Estimates, from a fitted model

Columns: ML-estimated thermal conductivity [W/(m K)]; ML-estimated coefficient of thermal expansion [10⁻⁶/K]; ML-estimated bulk modulus [GPa]; ML-estimated volume per atom [Å³]
ErSr4B3O10 (Cm, no. 8) = 1.59 9.6 80 13.50
sodium nickel sulfide Na<sub>2</sub>Ni<sub>3</sub>S<sub>4</sub> = 3.42 21.0 47 17.10
In<sub>0.05</sub>Cr<sub>0.95</sub>GeTe<sub>3</sub> (#148) = 1.48 12.4 34 27.7
rubidium silver selenide RbAgSe = 0.88 27.3 28 28.4
cobalt rhodium germanide Co<sub>0.054</sub>Rh<sub>1.026</sub>Ge = 7.2 12.5 170 14.69
RbMgBi = 2.57 23.4 23 35.2
CaP<sub>2</sub>F<sub>12</sub> = 1.47 26.5 17 13.98
Ca0.8Sr0.2F2 = 4.26 19.9 79 13.98
ZnSnAs<sub>1.63</sub>P<sub>0.37</sub> = 2.56 7.7 64 24.6
La<sub>2</sub>Si<sub>2</sub>Ge<sub>2</sub>O<sub>11</sub> = 3.30 6.6 140 12.49
gadolinium terbium antimonide Gd<sub>0.2</sub>Tb<sub>0.8</sub>Sb (#225) = 7.9 10.9 63 29.4
calcium bismuth selenide CaBiSe = 8.5 16.3 42 29.2
rubidium indium tin selenide Rb<sub>0.4</sub>In<sub>0.8</sub>Sn<sub>0.6</sub>Se<sub>2</sub> = 0.57 16.8 20 30.8
SrB<sub>2</sub>H<sub>6</sub>O<sub>7</sub> = 1.46 23.3 44 8.72
CsSeCoO5 = 1.79 18.0 33 17.30
Ni<sub>4</sub>SbAsO = 12.1 14.0 140 13.26
Sr0.0403Ca0.9677Mg0.984Mn0.003Fe0.005C2O6 = 5.3 13.3 100 10.67
Eu<sub>2</sub>SiO<sub>5</sub> = 4.25 7.5 120 13.36
erbium lead oxide Er<sub>2</sub>PbO<sub>4</sub> = 1.98 10.1 100 15.20
Nb6Si7Ir16 = 5.4 8.4 280 14.34
intermetallic Ba<sub>8</sub>Cr<sub>4</sub>Ga = 0.80 21.3 16 39.8
titanium diphosphide = 12.7 10.3 150 14.40
NaS<sub>7</sub>Tl<sub>5</sub>Zr<sub>2</sub> = 0.55 19.0 31 25.4
HoPSe<sub>2</sub>O = 1.84 13.2 46 21.4
intermetallic CeZn<sub>2</sub>Bi<sub>3</sub>Ru = 1.05 14.3 64 24.8
Sr3AsPb3S3F13 = 0.65 21.3 41 17.10
Ir<sub>2</sub>GeS<sub>4</sub> = 7.2 8.0 140 17.10
Rb<sub>3</sub>B<sub>12</sub>H<sub>12</sub>Br = 1.77 31.9 23 12.46
Mn3In3Fe5Se3O21 = 2.62 9.4 100 12.78
lanthanum iron arsenide La<sub>2</sub>Fe<sub>12</sub>As<sub>7</sub> = 2.50 16.3 120 14.83
NbVO5 = 3.76 4.0 80 15.02
Ba4Zr3Se10 = 0.68 13.5 58 29.0